## LaTa5C4 [C2/m]
ML-r²SCAN results
product of resistivity and electron mean free path along the least favourable axis: 36.0 ×10⁻¹⁶ Ω m²

## Sc5IrPd2 [Pbam]
ML-r²SCAN results
product of resistivity and electron mean free path along the least favourable axis: 31.9 ×10⁻¹⁶ Ω m²

## CeAl6Ge6Ru8 [P-4m2]
ML-r²SCAN results
product of resistivity and electron mean free path along the least favourable axis: 141 ×10⁻¹⁶ Ω m²

## YMg3Ge2C2 [P3m1]
ML-r²SCAN results
product of resistivity and electron mean free path along the least favourable axis: 242 ×10⁻¹⁶ Ω m²

## Sc5IrGa2 [Pbam]
ML-r²SCAN results
product of resistivity and electron mean free path along the least favourable axis: 40.8 ×10⁻¹⁶ Ω m²

## Co51Ni6PdO2 [R-3m]
ML-r²SCAN results
product of resistivity and electron mean free path along the least favourable axis: 14.9 ×10⁻¹⁶ Ω m²

## ScCo2SiPt4 [I4mm]
ML-r²SCAN results
product of resistivity and electron mean free path along the least favourable axis: 33.8 ×10⁻¹⁶ Ω m²

## BaAlCu3RuPt3 [P21/m]
ML-r²SCAN results
product of resistivity and electron mean free path along the least favourable axis: 56 ×10⁻¹⁶ Ω m²

## Te3Sn [C2/m]
ML-r²SCAN results
product of resistivity and electron mean free path along the least favourable axis: 16.5 ×10⁻¹⁶ Ω m²

## Sc4MgSnC2 [P-6m2]
ML-r²SCAN results
product of resistivity and electron mean free path along the least favourable axis: 293 ×10⁻¹⁶ Ω m²

## Nb4SnGaC2 [P-6m2]
ML-r²SCAN results
product of resistivity and electron mean free path along the least favourable axis: 44.1 ×10⁻¹⁶ Ω m²

## Ge2Sn2Zn [C2/c]
ML-r²SCAN results
product of resistivity and electron mean free path along the least favourable axis: 196 ×10⁻¹⁶ Ω m²

## Ca4TlAl3 [P-6m2]
ML-r²SCAN results
product of resistivity and electron mean free path along the least favourable axis: 39.5 ×10⁻¹⁶ Ω m²

## Sr3Pd2Ga3 [Cmcm]
ML-r²SCAN results
product of resistivity and electron mean free path along the least favourable axis: 51 ×10⁻¹⁶ Ω m²

## CrAgP [Pnma]
ML-r²SCAN results
product of resistivity and electron mean free path along the least favourable axis: 65 ×10⁻¹⁶ Ω m²

## Y3NbSn3TeO [P-3m1]
ML-r2SCAN+rVV10 results
product of resistivity and electron mean free path along the least favourable axis: 63 ×10⁻¹⁶ Ω m²